Surrogate-model predictions

| Compound | Theory | Work of separation [J/m²] |
|---|---|---|
| cubic Mg₂Si(110)/orthorhombic perovskite NdRhO₃(100) interface | estimated r2SCAN+rVV10 | 3 |
| Pnma Nb2C(100) on P-6m2 ZrTe(11-20) | estimated r2SCAN+rVV10 | 2.5 |